MnPt4 [Cmmm]; ML-r²SCAN, quasi-harmonic to first order; mean linear thermal expansion at 300 K by r2SCAN 9.8 10⁻⁶/K